A fitted model's guesses for real and hypothetical materials

[ML-r2SCAN+rVV10] rhombohedral In7Sb4Sc3Se29 (R-3c): electron effective mass m* = 1.25 m_e
[ML-r2SCAN+rVV10] monoclinic C14H26N2O8 (C2): electron effective mass m* = 5.4 m_e